These calculated values have been blurred a little, so none is exact

{"compound": "ferroelectric orthorhombic HfO2", "system": "1NN complex of Zr at a site normally held by Hf with Sr on the Hf sublattice", "method": "approximate HSE06", "remark": "the host may rearrange around Sr_Hf–Zr_Hf(+1)", "thermodynamic +1/0 level above the valence band [eV]": 1.04}
{"compound": "crystalline InGaZnO4, with Ga and Zn ordered in rows", "system": "Al atom occupying a Ga site paired with a missing Ga atom", "method": "approximate HSE06", "remark": "the host may rearrange around Al_Ga–v_Ga(0); Al_Ga–v_Ga can rearrange into a lower defect", "transition level for 0/-2 relative to the VBM [eV]": 1.63}
{"compound": "4H-SiC", "space_group": "P63mc", "system": "complex of the F_i defect and N substituting for C at nearest-neighbour separation", "method": "approximate HSE06", "ε(+2/0) referenced to the valence band edge [eV]": 0.25}
{"compound": "silicon", "system": "nearest-neighbor pair of In in place of one Si atom and a B atom occupying a Si site", "method": "approximate HSE06", "transition level for -1/-2 relative to the VBM [eV]": 0.36}
{"compound": "Si2N2O", "space_group": "Cmc21", "system": "H interstitial", "method": "approximate HSE06", "+1/-1 level relative to the VBM [eV]": 4.05}
{"compound": "cubic diamond (C)", "system": "extra, interstitial hydrogen atom beside sulfur at a carbon site", "method": "approximate HSE06", "ε(+1/0) above the valence band maximum [eV]": 4.31}
{"compound": "α-quartz SiO2", "system": "N occupying one O site with Ga substituting for Si as its nearest neighbour", "method": "approximate HSE06", "E(+1/0) − E_VBM [eV]": 2.24}
{"compound": "cubic Y2O3", "space_group": "Ia-3", "system": "single Y vacancy directly beside Ge on the Y sublattice", "method": "approximate HSE06", "remark": "Ge_Y–v_Y(-4) may not be converged", "position of the -2/-4 level above the VBM [eV]": 5.13}
{"compound": "HfZrO4", "space_group": "Pc", "system": "Y replacing a Hf atom next to the O vacancy, an ordered alloy", "method": "approximate HSE06", "ε(0/-1) above the valence band maximum [eV]": 4.55}
{"compound": "alpha-Al2O3", "system": "C-on-O substitution immediately neighbouring C on the O sublattice", "method": "approximate HSE06", "remark": "a level of C_O–C_O may be missing", "location of ε(+1/0) above the valence band edge [eV]": 4.05}
{"compound": "bulk hexagonal BN", "system": "H interstitial as a nearest neighbour of C occupying one B site", "method": "approximate HSE06", "(+2/0) level measured from the valence band maximum [eV]": 1.44}
{"compound": "m-ZrO2", "system": "La on Zr's site next to Si on Zr's site", "method": "approximate HSE06", "E(0/-1) − E_VBM [eV]": 0.94}
{"compound": "β-Si3N4", "system": "nearest-neighbour pair of a single C atom replacing N and C on the Si sublattice", "method": "approximate HSE06", "0/-1 thermodynamic level (from VBM) [eV]": 2.47}
{"compound": "β-Ga2O3", "system": "nearest-neighbor pair of a H interstitial and In in place of one Ga atom", "method": "approximate HSE06", "remark": "at or just beyond a band edge in HSE06", "transition level above valence band (+1/-1) [eV]": 3.85}
{"compound": "rutile GeO2", "system": "V_Ge-V_O complex", "method": "approximate HSE06", "remark": "v_Ge–v_O(+2) can rearrange into a lower defect; the host may rearrange around v_Ge–v_O(+2); a lower state of v_Ge–v_O(+2) may be missing; the host may rearrange around v_Ge–v_O(+1); v_Ge–v_O can rearrange into a lower defect", "E(+2/+1) − E_VBM [eV]": 0.94}
{"compound": "zircon, ZrSiO4", "system": "N_O substitutional defect and P occupying one Si site on neighbouring sites", "method": "approximate HSE06", "+1/0 charge-state transition energy above the VBM [eV]": 1.67}
{"compound": "hexagonal La2O3", "system": "fluorine on the oxygen site paired with hafnium on the lanthanum site", "method": "approximate HSE06", "location of ε(+1/-1) above the valence band edge [eV]": 4.05}
{"compound": "bixbyite In2O3", "space_group": "Ia-3", "system": "Zn on the In sublattice directly beside Zn on the In sublattice", "method": "approximate HSE06", "remark": "the host may rearrange around Zn_In–Zn_In(+1)", "E(+1/0) − E_VBM [eV]": 0.58}
{"compound": "zinc-blende GaP", "space_group": "F-43m", "system": "Ga vacancy", "method": "approximate HSE06", "remark": "v_Ga can rearrange into a lower defect", "transition level above valence band (-2/-3) [eV]": 1}
{"compound": "rhombohedral LaAlO3", "system": "substitutional Ca on the La sublattice next to interstitial H", "method": "approximate HSE06", "thermodynamic charge transition level (+1/0) from the valence band [eV]": -0.38}
{"compound": "HfSiO4", "space_group": "I41/amd", "system": "Y at a Hf site paired with Y in place of one Hf atom", "method": "approximate HSE06", "transition level for -1/-2 relative to the VBM [eV]": 0.97}
{"compound": "wurtzite ZnO", "system": "tin at a zinc site beside a S_O substitution", "method": "approximate HSE06", "transition level for +2/0 relative to the VBM [eV]": 2.68}
{"compound": "cubic Sc2O3", "system": "Si atom occupying a Sc site paired with Si on the Sc site", "method": "approximate HSE06", "remark": "some electrons of Si_Sc–Si_Sc(-4) may be the host's own", "(-2/-4) level measured from the valence band maximum [eV]": 5.37}
{"compound": "fluorite CaF2", "system": "interstitial F atom and substitutional O on the F site side by side", "method": "approximate HSE06", "remark": "O_F–F_i(+2) has rearranged away from the named sites; O_F–F_i(+1) has rearranged away from the named sites", "+2/+1 level relative to the VBM [eV]": 1.2}
{"compound": "SiGe, ordered as zinc blende (the real alloy is random)", "system": "B on Ge's site next to a vacancy of Si", "method": "approximate HSE06", "thermodynamic 0/-1 level above the valence band [eV]": 0.57}
{"compound": "B1 MgO", "system": "Sc on the Mg sublattice adjacent to Al at a site normally held by Mg", "method": "approximate HSE06", "+2/+1 thermodynamic level (from VBM) [eV]": 6.13}
{"compound": "wurtzite GaN", "space_group": "P63mc", "system": "C on Ga's site next to C on N's site", "method": "approximate HSE06", "transition level above valence band (+1/0) [eV]": 0.76}